Ga6Zn8Cu3Y2 in R-3m, no. 166, (01-11) surface | ML-PBEsol | surface formation energy 1.10 J/m2